Rough figures, taken from calculations and perturbed at random.

The E(solute at interface) − E(solute in bulk Si₀.₇₅Ge₀.₂₅) obtained with approximate HSE06 for a substitutional Te impurity (Ge or Si site) at the Si₀.₇₅Ge₀.₂₅-on-Si(110) interface (1.19×10¹⁴ atoms/cm²) (remark: the alloy is an ordered stand-in) is about -0.03 eV.
Approximate HSE06 puts the E_seg (from bulk Ge) for substitutional S on the Ge site at the GaAs/Ge(110) interface (1.46×10¹⁴ atoms/cm²) (remark: another sort of site lies lower) at -0.5 eV.
In the case of substitutional Bi on the P site at the In₀.₅Al₀.₅P/In₀.₅Ga₀.₅P(001) interface (1.55×10¹⁴ atoms/cm²), the E(solute at interface) − E(solute in bulk In₀.₅Al₀.₅P) from approximate HSE06 is -0.16 eV.
Based on approximate r²SCAN, the E_seg (from bulk Si) for the Si₀.₅Ge₀.₅/Si(111) heterojunction with F incorporated interstitially at the interface (1.95×10¹⁴ atoms/cm²) (remark: the alloy is an ordered stand-in) is estimated at about 0.03 eV.
The entry for Se in place of Ge or Si at the interface of Si0.5Ge0.5 on Ge(001) (1.55×10¹⁴ per cm²) (remark: the alloy is an ordered stand-in) records the approximate r²SCAN E_seg (from bulk Ge) as -0.2 eV.
The predicted E_seg (from bulk Si) for Na as an interstitial at the interface of Si0.5Ge0.5 on Si(111) (0.65×10¹⁴ per cm²) (remark: the alloy is an ordered stand-in), using approximate r²SCAN, is about -0.26 eV.
The table lists the approximate HSE06 E(solute at interface) − E(solute in bulk GaN) for boron sitting on aluminum or gallium sites where the Al₀.₂₅Ga₀.₇₅N layer meets the underlying GaN(0001) (2.85×10¹⁴ atoms/cm²) as about -0.06 eV.
With the approximate HSE06 functional, the E_seg (from bulk Si) for the GaP/Si(001) heterojunction with F incorporated interstitially at the interface (1.69×10¹⁴ atoms/cm²) works out to -0.37 eV.
Approximate r²SCAN E(solute at interface) − E(solute in bulk InP) for bismuth sitting on arsenic or phosphorus sites where the In₀.₅Ga₀.₅As layer meets the underlying InP(001) (1.43×10¹⁴ atoms/cm²): -0.05 eV.
In this work, the E(solute at interface) − E(solute in bulk GaN) for F as an interstitial at the interface of In0.25Ga0.75N on GaN(0001) (0.95×10¹⁴ per cm²) at the approximate r²SCAN level is about -0.6 eV.
The entry for F_i at the AlAs/GaAs(001) heterointerface (0.78×10¹⁴ atoms/cm²) records the approximate r²SCAN E(solute at interface) − E(solute in bulk GaAs) as about -0.83 eV.
The approximate r²SCAN functional places the E(solute at interface) − E(solute in bulk Si₀.₇₅Ge₀.₂₅) for a substitutional Zn impurity (Ge or Si site) at the Si₀.₇₅Ge₀.₂₅-on-Si(001) interface (1.69×10¹⁴ atoms/cm²) (remark: the alloy is an ordered stand-in) at about 0.02 eV.
For a substitutional Tl impurity (Ge or Si site) at the Si₀.₅Ge₀.₅-on-Si(110) interface (1.19×10¹⁴ atoms/cm²) (remark: the alloy is an ordered stand-in), the E_seg (from bulk Si) at the approximate r²SCAN level of theory is about -0.2 eV.
The value we adopt for the approximate r²SCAN E(solute at interface) − E(solute in bulk Al₀.₂₅Ga₀.₇₅As) of boron sitting on aluminum or gallium sites where the Al₀.₂₅Ga₀.₇₅As layer meets the underlying GaAs(001) (1.56×10¹⁴ atoms/cm²) is about 0.0 eV.
The table lists the approximate r²SCAN E_seg (from bulk Ge) for nitrogen substituted for germanium or silicon at the interface of Ge grown on Si(001) (1.69×10¹⁴ atoms/cm²) (remark: another sort of site lies lower) as -0.48 eV.
Question: For Al in place of Ge or Si at the interface of Si0.75Ge0.25 on Si(110) (1.19×10¹⁴ per cm²) (remark: the alloy is an ordered stand-in), what is the E(solute at interface) − E(solute in bulk Si₀.₇₅Ge₀.₂₅) in approximate r²SCAN? Answer: about 0.06 eV.
Density functional theory with approximate r²SCAN puts the E_seg (from bulk Si) for substitutional Mg on the Si site at the GaP/Si(001) interface (1.69×10¹⁴ atoms/cm²) at -1.31 eV.
In the approximate r²SCAN description of substitutional Te on Ge or Si sites at the Si₀.₅Ge₀.₅/Ge(001) interface (0.78×10¹⁴ atoms/cm²) (remark: the alloy is an ordered stand-in), the E(solute at interface) − E(solute in bulk Si₀.₅Ge₀.₅) is 0.1 eV.
